We used a machine-learned model to estimate what the named method would give for every value below; these are not calculations or measurements. Some random noise has been added.

In the case of the AuGa/Ge(110) heterointerface hosting the Al_i defect (remark: an idealized interface), the bulk-to-interface transfer energy (dopant energy at the best interface site minus that in the semiconductor) from ML-estimated r2SCAN is -2.3 eV.
Estimated binding energy (separated minus paired, all defects neutral) for the Ti interstitial and one As atom in place of a host Y atom in adjacent positions in the bixbyite Y2O3 lattice (ML-estimated HSE06): 4.02 eV.
If ML-estimated r2SCAN+rVV10 is used for Rh(111) deposited over 8.2e14 Cl atoms per square centimetre on OsO2(101) (rutile structure) (remark: this method has passed no lab check, and failed one on pairs that react), the resulting relaxed work of separation (impurity left on the energetically preferred surface) is about 1.0 J/m².
For a dopant-vacancy complex of composition InV in Ge (Fd-3m) with interstitial Mn attached (remark: all defects neutral), ML-estimated HSE06 gives the binding energy of the added interstitial as 2.6 eV.
The neutral-pair binding energy (positive when the pair is more stable than its separate neutral parts) for Te substituting for S next to the W monovacancy in monolayer WS2, according to ML-estimated HSE06, is about 1.1 eV.
For the first-neighbour pair formed by La substituting for Ga and the Ru_Ga substitutional defect in GaSb, ML-estimated HSE06 gives the complex binding energy (sum of the two neutral formation energies minus that of the neutral pair) as about 1.1 eV.
In the case of Sb(0001)/Si-ended CoSi(111) (FeSi structure) with 3.0 atoms of C per square nanometre between film and substrate (remark: this method has passed no lab check, and failed one on pairs that react), the relaxed work of adhesion from ML-estimated r2SCAN+rVV10 is 1.2 J/m².
Evaluating the segregation energy (best interface site versus semiconductor bulk, negative values favour pile-up) for the Zn_i defect placed at the YRh5-on-Si(110) interface (remark: an idealized interface) with ML-estimated r2SCAN gives -3.62 eV.
Density functional theory with ML-estimated HSE06 puts the binding energy (separated minus paired, all defects neutral) for the B adatom in the first coordination shell of a single Cd atom replacing Te in monolayer MoTe2 at about 1.34 eV.
If ML-estimated HSE06 is used for F at a site normally held by Ge and an interstitial H atom side by side in SiGe, the resulting defect binding energy (pair and separate parts all uncharged, positive means bound) is about 2.45 eV.
Evaluating the binding energy (cost of moving the two defects far apart, all species neutral) for the nearest-neighbour configuration of the F_i defect and one Ta atom in an interstitial position in SiC (F-43m) with ML-estimated HSE06 gives 2.48 eV.
[ML-estimated HSE06] The defect-pair binding energy (all species neutral, positive for attraction) for monolayer WS2 containing the C_W substitutional defect and a single Ti adatom as nearest neighbours is 6.16 eV.
ML-estimated HSE06 | the complex formed when F at an interstitial site joins a vacancy with four N on neighbouring lattice sites in silicon (remark: all defects neutral) | binding energy of the added interstitial | 1.6 eV
Note on a pair of adjacent defects in SiGe, ordered as zinc blende (the real alloy is random) comprising a single Cr atom replacing Ge and Re at a site normally held by Si (remark: all defects neutral): binding energy with ML-estimated HSE06 is about 1.9 eV.
The short answer is that the ML-estimated HSE06 pairwise binding energy for Ag substituting for Ga paired with Se occupying one As site at nearest-neighbour distance in GaAs (remark: all defects neutral) is 1.7 eV.
